Calculated results with some random noise added

## SiC, Na in interstitial configuration carrying total charge +1, 4H
approximate r2SCAN results
diffusion barrier (within the (0 0 1) plane): 2.79 eV